Surrogate-model predictions

ML-estimated r²SCAN+rVV10 gives LaMg3(111) (Fm-3m)/CoGa(111) (Pm-3m) a work of separation of 3.4 J/m².
ML-estimated r²SCAN+rVV10 gives the Zr(0001)–Al2O3(11−20) (corundum structure) interface (remark: this method failed a lab check: a work of adhesion's change between two substrates) a work of separation of 2.3 J/m².
ML-estimated r²SCAN+rVV10 predicts that the Sr(111)–MgSiN2(100) (β-NaFeO2 structure) interface (remark: this method failed its lab check) has a work of separation of 1.6 J/m².
ML-estimated r²SCAN+rVV10 predicts that NbAs2(20-1) (C2/m)/NiSi(001) (Pnma) has a work of separation of 2.2 J/m².
ML-estimated r²SCAN+rVV10 predicts that Fd-3m LaRu2(100) on P21/c Pd7Se2(001) has a work of separation of 3.9 J/m².
ML-estimated r²SCAN+rVV10 gives Ce(001) on PdSi(111) (MnP structure) (remark: this method has passed no lab check, and failed one on pairs that react) a work of separation of 3 J/m².
ML-estimated r²SCAN+rVV10 predicts that P63/mmc Zr(0001) on Fm-3m LaTe(100) has a work of separation of 1.8 J/m².
ML-estimated r²SCAN+rVV10 gives P6322 Ni3N(0001) on P4/mbm V3B2(110) a work of separation of 5.9 J/m².
ML-estimated r²SCAN+rVV10 predicts that I-43d Cu15Si4(110) on Fm-3m RbBr(110) (remark: this method failed a lab check: work of separation) has a work of separation of 0.6 J/m².
ML-estimated r²SCAN+rVV10 gives Rh(111) on LaScO3(100) (orthorhombic perovskite structure) (remark: this method failed a lab check: a work of adhesion's change between two substrates) a work of separation of 1.6 J/m².
ML-estimated r²SCAN+rVV10 gives the Pt(001)–TaSi2(10−11) (C40 structure) interface (remark: this method has passed no lab check, and failed one on pairs that react) a work of separation of 4.9 J/m².
ML-estimated r²SCAN+rVV10 predicts that the Pb(111)–TiO2(110) (rutile structure) interface (remark: this method failed a lab check: a work of adhesion's change between two substrates) has a work of separation of 0.7 J/m².
ML-estimated r²SCAN+rVV10 predicts that LuMg(110) (Pm-3m)/Mg2Sn(110) (Fm-3m) (remark: this method failed a lab check: work of separation) has a work of separation of 1.6 J/m².
ML-estimated r²SCAN+rVV10 gives Ni3Sn4(001) (C2/m)/SrP(10-10) (P-62m) (remark: this method failed a lab check: work of separation) a work of separation of 1.4 J/m².
ML-estimated r²SCAN+rVV10 predicts that ScSi(001) (Cmcm)/In(101) (I4/mmm) has a work of separation of 1.4 J/m².
ML-estimated r²SCAN+rVV10 gives Ta2C(01-11) (P-3m1)/WSe2(0001) (P63/mmc) (remark: this method failed a lab check: work of separation) a work of separation of 1 J/m².
ML-estimated r²SCAN+rVV10 gives Pm-3m PrCd(111) on P63/mmc Pr(0001) a work of separation of 1.8 J/m².
ML-estimated r²SCAN+rVV10 predicts that ErAuSn(110) (F-43m)/ZnGeAs2(110) (I-42d) has a work of separation of 1.6 J/m².
ML-estimated r²SCAN+rVV10 predicts that Pt2Si(101) (I4/mmm)/Nb5Si3(110) (I4/mcm) has a work of separation of 4.1 J/m².
ML-estimated r²SCAN+rVV10 gives TiAlN2(001) (P4/mmm) [rock salt (100)]/Fe3Si(100) (Fm-3m) a work of separation of 5.3 J/m².
ML-estimated r²SCAN+rVV10 predicts that P63/mmc Ti2AlC(0001) on Pm-3m HfIr3(100) has a work of separation of 6.2 J/m².
ML-estimated r²SCAN+rVV10 gives MoN(11-20) (P63mc)/PdCoO2(0001) (R-3m) a work of separation of 4.4 J/m².
ML-estimated r²SCAN+rVV10 predicts that Pm-3m VIr3(111) on P63/mmc Tb(0001) has a work of separation of 4.1 J/m².
ML-estimated r²SCAN+rVV10 predicts that Nb(111) (Im-3m)/MgAg(100) (Pm-3m) has a work of separation of 2.9 J/m².